Estimates, from a fitted model

# ML-estimated static dielectric constant; ML-estimated optical dielectric constant; ML-estimated volume per atom [Å³]; ML-estimated indentation hardness [GPa]
Pm-3m RbCoF0.6H2.4 = 7.3 3.14 14.1 2.07
NaBiMoWO8 = 25.8 4.87 13.5 3.75